Estimated by a model fitted to DFT

Q: What does ML-predicted HSE06 give for a complex of substitutional Mo on the Si sublattice and P on the Si site in 4H-SiC?
A: The binding energy (positive if they attract) (Mo_Si(-1) + P_Si(+1) → Mo_Si–P_Si(0)) is 0.61 eV.